compound & method & remark & valence offset (film less substrate) [eV] \\
\hline
Fm-3m CsF(100) on Fm-3m SrSe(100) & ML-r2SCAN+rVV10 with HSE06 band edges & - & -4.36 \\
rhombohedral Ba$_3$Nb$_2$O$_8$(0001) with a cubic GaSb(100) overlayer & ML-r2SCAN+rVV10 with HSE06 band edges & - & 4.22 \\
P21/c SrNb2O6(101) on F-43m NdPdBi(110) & ML-r2SCAN+rVV10 with HSE06 band edges & 4f levels left out & -4.41 \\
cubic SrZrO$_3$(110) with a cubic Mg$_2$Si(110) overlayer & ML-r2SCAN+rVV10 with HSE06 band edges & - & 4.00 \\
P4/mmm K2PdCl4(001) on F-43m ZnS(100), fit 2 & ML-r2SCAN+rVV10 with HSE06 band edges & - & -1.57 \\
cubic ZnGa$_2$O$_4$(100) with a tetragonal Cu$_2$CdSnS$_4$(001) overlayer & ML-r2SCAN+rVV10 with HSE06 band edges & - & 2.87 \\
P63/mmc BaNiO3(11-20) on I41/amd Mg2NF(001) & ML-r2SCAN+rVV10 with HSE06 band edges & - & -2.03 \\
trigonal Mg$_4$Ta$_2$O$_9$(0001) with a bixbyite Ho$_2$O$_3$(110) overlayer & ML-r2SCAN+rVV10 with HSE06 band edges & 4f levels left out & 0.79 \\
tetragonal SnO$_2$(100) with a trigonal BaMg$_2$Sb$_2$(0001) overlayer & ML-r2SCAN+rVV10 with HSE06 band edges & - & 3.34 \\
trigonal La$_2$O$_3$(0001) with a ferroelectric orthorhombic HfO$_2$(100) overlayer, coincidence cell 3 & ML-r2SCAN+rVV10 with HSE06 band edges & - & -0.77 \\
cubic RbI(110) with a NaCl-type LiI(110) overlayer & ML-r2SCAN+rVV10 with HSE06 band edges & - & 0.44 \\
orthorhombic BiVO$_4$(001) with a NaCl-type KI(100) overlayer & ML-r2SCAN+rVV10 with HSE06 band edges & - & 1.45 \\